What's the ML-estimated total thermal conductivity of Sn$_{0.4}$Te$_{0.76}$Pb$_{0.24}$Se$_{0.6}$? It's 0.52 W/mK.